{"formula": "monoclinic K₂(OH)Br", "sg": "P2₁/m, no. 11", "xc": "ML-r²SCAN", "mean electron mass [electron masses]": 0.44}
{"formula": "In solute in Cu at 450 K", "xc": "ML-r²SCAN", "free energy of segregation to grain boundaries [eV]": -0.57}
{"formula": "YPdPtGa", "sg": "F-43m", "case": "Pd and Pt on each other's sites, charge: 0", "xc": "ML-r²SCAN", "energy to exchange two nearby atoms [eV]": 0.01}
{"formula": "orthorhombic cesium yttrium rhenium nitride (Cs₂YReN₄)", "sg": "Pmn2₁, no. 31", "xc": "ML-HSE06", "estimated band gap [eV]": 3.11}